Rough figures, taken from calculations and perturbed at random.

The approximate DFT-r2SCAN data give the migration barrier along [0 0 1] for Geᵢ diffusion in zircon-type hafnium orthosilicate (neutral charge state) (remark: The lowest form's or the saddle's largest moves, in the smaller cell and then in HSE06, add up to over 0.8 Å, so HSE06's value is less sure) as 0.6 eV.
With the approximate r²SCAN+rVV10 with HSE06 band edges functional, the Ev(HfNBr) - Ev(CF) for CF/HfNBr bilayer (remark: this method failed a lab check: barrier for holes) works out to 2.3 eV.
Using approximate r²SCAN+rVV10, we find that the unrelaxed W_sep for monolayer BiOI on HfTe2 is about 0.33 J m⁻².
We report the approximate r²SCAN (VASP, on a learned potential's structure, cutoff ev: 450, mesh ang: 32) grain boundary segregation energy per defect for the S-doped Cu Σ17(223) grain boundary (spacious substitutional site) as -0.34 eV.
For a system consisting of In0.4375Al0.5625P/AlAs0.8125Sb0.1875 on GaAs(110), the approximate HSE06+SOC Ev(In₀.₄₃₇₅Al₀.₅₆₂₅P) - Ev(AlAs₀.₈₁₂₅Sb₀.₁₈₇₅) is about -0.72 eV.
Result for Al in Ru at 600 K, approximate DFT-r2SCAN level, grain boundary segregation free energy: about -0.53 eV.
The approximate PBE0 value of the (-/+) charge transition level above the VBM for F on O's site next to a vacancy of Zr in ZrSiO4 (I41/amd) (remark: the host may rearrange around F_O–v_Zr(+1)) is about 1.6 eV.
Checked the approximate r²SCAN (VASP, relaxed) ΔSBH for electrons for sulfur incorporated interstitially in an amorphous Ti₀.₅₀(Si,Ge)0.50 film contacting Si₀.₅Ge₀.₅ (site 3 of sample 10, with 3 titanium, 1 germanium and 3 silicon neighbors) and got -0.01 eV.
For a system consisting of interstitial vanadium diffusion in 4H-carborundum (2+ charge state, unpaired electrons: 3), the approximate DFT-r2SCAN (0 0 1) in-plane migration barrier is about 3.37 eV.
The approximate DFT-r2SCAN value of the 3D migration energy Em (upper bound) for the Sc–vacancy pair moving on the Zr sublattice in monoclinic zirconium oxide (5- charge state) (remark: The guest and the vacancy have formal charges of one sign, so they may repel, and be kept together only by the definition) is about 3.1 eV.
In the approximate r²SCAN with HSE06 band edges description of the In₂AsP (001)/Nb₃Ga interface (remark: this method failed its lab check), the n-type SBH is 0.2 eV.
Here the n-type SBH for the Si (110)/V₅Si₃ interface, with H segregated at the interface (remark: this method failed its lab check) is given by approximate r²SCAN with HSE06 band edges as 0.64 eV.
The approximate DFT-r2SCAN functional places the 3D migration energy Em (upper bound) for Al migration by the interstitial mechanism in WSe2 (P63/mmc, bulk 2H, charge +1) at about 3.5 eV.
If you need the complex binding energy (neutral pair from neutral constituents, positive means attraction) for a Na interstitial complexed with O-site S in alpha-quartz silicon dioxide (P3₂21), approximate DFT-HSE06 gives 0.2 eV.
Applied to O in an interfacial interstitial site of the GaAs/Ge(110) heterostructure (1.46×10¹⁴ per cm²), approximate DFT-r2SCAN gives the E(impurity in GaAs) − E(impurity in Ge) as about 0.55 eV.
Property: unrelaxed W_sep; system: monolayer PdS2 on TaN(100) (remark: the sheet didn't stay whole); approximate r²SCAN+rVV10 value: about 3.69 J m⁻².
Modelling Zr-site La complexed with O-site C in ordered Hf₀.₅Zr₀.₅O₂ (Pc, an ordered alloy) with approximate DFT-HSE06, one finds that the complex binding energy (neutral pair from neutral constituents, positive means attraction) is 2.6 eV.
